# Surrogate-model predictions (not simulated directly)

tetragonal Ag₃BiO₃ (P4₂/n) by ML-r²SCAN+rVV10 shifted to the HSE06 gap => RI at 589 nm (along c) 2.71